Machine-learning estimates, not calculations

ML-predicted HSE gives V_P-mediated I_P diffusion in zinc blende InP (q=+3) a migration barrier of 2.51 eV. ML-HSE predicts that Sb diffusing interstitially in diamond-cubic Si (q=-1) has a migration barrier of 0.91 eV.